ML estimates for possibly hypothetical materials.

Calculations on a H interstitial (H_i) in monoclinic gallium sesquioxide in #12 with an ML model of the study of a defect (r2SCAN, against HSE06's band edges) (remark: further charges may be stable) yield a defect's formation energy in mid-gap, under the growth that favours it of -0.04 eV. Calculations on Sr2Cu2Tc2O7 in P1 with ML-HSE06 yield an electronic permittivity of 6.19. With ML-r2SCAN, we obtain for an Ir contact to InGaAs2(110) an interface energy of 0.99 J/m². With ML-r2SCAN, we obtain for trigonal OsFe4Ta3Zr4 in #162 an estimated band gap of 0.00 eV. Calculations on tetragonal BiGa2Te in #123 with ML-r2SCAN yield a bulk modulus of 53 GPa. With ML-r2SCAN+rVV10, we obtain for melt-quenched amorphous SiBAlOx (Si:B:Al = 72:22:6) (remark: a learned potential made the glass) a formation energy of -2.89 eV/atom. Calculations on a Mg monovacancy (V_Mg) in trigonal Al2Mg2Te2S3 in #164 with ML-r2SCAN+rVV10 with HSE06 band edges (remark: further charges may be stable) yield a transition level above valence band (+1/0) of 0.37 eV. With ML-r2SCAN+rVV10, we obtain for VN(100) on Sr2Si(100) (remark: this method failed a lab check) a work of separation of 0.88 J/m². Calculations on a neutral As vacancy in GaAsO4 in Cmcm (As-rich) with ML-r2SCAN+U yield a formation energy of 9.22 eV. Calculations on orthorhombic SnNi4 in #74 with ML-r2SCAN yield a plasma frequency of 3.71 eV. Calculations on ZnGeN2(100) on AgInTe2(001) with ML-r2SCAN+rVV10 (remark: this method failed a lab check) yield a work of separation of 1.08 J/m². With ML-HSE06, we obtain for a W monovacancy (V_W) in monoclinic WNaCsS4 in #11 (remark: further charges may be stable) a transition level above valence band (+1/0) of 1.13 eV. With ML-r2SCAN, we obtain for amorphous Sb77Mg23 oxynitride with 27% N (remark: a learned potential made the glass) a formation energy of -1.49 eV/atom. With ML-r2SCAN, we obtain for a (101) slab of tetragonal Mg32O16SSe15 in #82 a surface energy of 0.84 J/m2. With ML-r2SCAN+rVV10, we obtain for Sr(0001) on Zr3GeO8(001) (remark: this method failed a lab check) a work of separation of 1.78 J/m². Calculations on melt-quenched amorphous Al–Zr–Te (22 at.% Al, 10 at.% Zr and 68 at.% Te) with ML-r2SCAN (remark: a learned potential made the glass) yield a formation energy of -0.37 eV/atom. Calculations on melt-quenched amorphous SiAlCaOx (Si:Al:Ca = 82:14:4) with ML-r2SCAN with HSE06's shift (remark: a learned potential made the glass; this method failed a lab check) yield an estimated Tauc gap of 7.17 eV. Calculations on Hg vacancy migration in orthorhombic HgAs2 in #33 (ion charge: 3, path: the easiest) with ML-r2SCAN on a learned potential's paths yield a migration barrier of 0.74 eV. Calculations on K6CaO4 in P63mc with ML-r2SCAN yield a mean electron effective mass of 0.50 m_e. With ML-r2SCAN, we obtain for orthorhombic SnAuAg in #44 a shear modulus of 19.9 GPa. With ML-r2SCAN, we obtain for a ScRh3 contact to c-BN(110) an interface energy of 3.18 J/m². Calculations on the SrxPb1−xTiO3 (x = 0.5)/SrTiO3 heterojunction on a (001) YScO3 substrate with an ML model of a dielectric-dependent hybrid + spin-orbit coupling (remark: this method failed a lab check) yield a hole barrier from the first layer into the second of 0.73 eV. Calculations on La2GeSi3 in Imm2 with ML-r2SCAN yield an estimated band gap of 0.00 eV. Calculations on a Pt(100) contact on YSF(0001), lattice match 4 with ML-r2SCAN+rVV10 with HSE06 band edges (remark: this method failed a lab check) yield an electron barrier of 2.11 eV. With ML-r2SCAN+rVV10, we obtain for orthorhombic Sn2Be6GeSe9 in #63 (temperature: 300) a mean lattice thermal conductivity with one isotope of each element at 300 K by the Boltzmann equation in r2SCAN of 3.00 W/(m K). Calculations on V3Cr on amorphous Al2O3 with 7 O/nm² between them with ML-r2SCAN (remark: a learned potential made the glass; this method failed a lab check) yield an effective work function of 4.45 eV. Calculations on a CaAl2 contact to AlN(0001) with ML-r2SCAN with HSE06 band edges (remark: this method failed a lab check) yield an electron barrier of 2.45 eV. With ML-r2SCAN+rVV10, we obtain for melt-quenched amorphous ZnWGeSiOx (Zn:W:Ge:Si = 54:23:16:7) (remark: a learned potential made the glass) a formation energy of -1.95 eV/atom. With ML-r2SCAN+rVV10, we obtain for tetragonal SnCdNa2S4 in #121 a mean electron effective mass of 0.30 m_e. With ML-HSE06, we obtain for monoclinic C16H6Cu2N16 in #14 an estimated band gap of 2.96 eV. With ML-r2SCAN+rVV10, we obtain for a (105) slab of orthorhombic Ba5Se4O in #71 (from the bulk band edges) an ionization energy of 4.26 eV. Calculations on FeCl2 in bilayer form with ML-r2SCAN+rVV10 (remark: this method failed a lab check) yield a work of separation of 0.207 J/m².